| Formula | Method | Electron barrier [eV] |
|---|---|---|
| gallium(010) deposited on orthorhombic perovskite-structured yttrium orthoaluminate (010) | ML-r²SCAN+rVV10 with HSE06 band edges | 3.59 |
| platinum(111) deposited on olivine-structured magnesium orthosilicate (100) | ML-r²SCAN+rVV10 with HSE06 band edges | 4.32 |